Properties predicted by machine learning.

Mg$_{8}$In$_{2}$Al$_{3}$ (space group Cmmm, no. 65) by ML-DFT (r2SCAN) → interband ε$_{2}$ averaged over 800–2500 nm 47
Zr$_{4}$CN$_{3}$ (space group Pm-3m, no. 221) by ML-r²SCAN+rVV10 → interband ε$_{2}$ averaged over 800–2500 nm 10
Eu8Ga4Pt15Rh5 (space group P-31m) by ML-DFT (r2SCAN) → interband ε$_{2}$ averaged over 800–2500 nm 46
Na$_{2}$Ca (space group P6$_{3}$/mmc, no. 194) by ML-DFT (r2SCAN) → interband ε$_{2}$ averaged over 800–2500 nm 15